Machine-learning estimates, not calculations

Q: What does ML-r2SCAN+rVV10 give for cubic LaP(100) on hexagonal CdSe(10-10)?
A: The work of separation (WoS) is 0.7 J m⁻².

Task: estimate the ML-r2SCAN+rVV10 result for P4/nmm BaHfN2(001) on F-43m VFeSb(100).
Answer: work of separation (WoS) 1.9 J m⁻²

Q: What does ML-r2SCAN+rVV10 give for rock-salt HoS(100) on CsCl-type TmTl(100)?
A: The work of separation (WoS) is 1.9 J m⁻².

Q: What does ML-r2SCAN+rVV10 give for P-421c Pd4Se(110) on P-3m1 SrMg2N2(10-11) (remark: this method failed a lab check: work of separation)?
A: The work of separation (WoS) is 2.3 J m⁻².

Task: estimate the ML-r2SCAN+rVV10 result for F-43m AlSb(111)B on Immm CsO(010).
Answer: work of separation (WoS) 1 J m⁻²

Task: estimate the ML-r2SCAN+rVV10 result for bcc K(110) on orthorhombic Ca<sub>2</sub>Si(011) (remark: this method failed a lab check: work of separation).
Answer: work of separation (WoS) 0.5 J m⁻²

Q: What does ML-r2SCAN+rVV10 give for C2/m CoGe(001) on P21/c Pd7Se2(001)?
A: The work of separation (WoS) is 3.5 J m⁻².

Q: What does ML-r2SCAN+rVV10 give for TiSi<sub>2</sub>(010) (Cmcm) on cubic ErSb(100)?
A: The work of separation (WoS) is 1.8 J m⁻².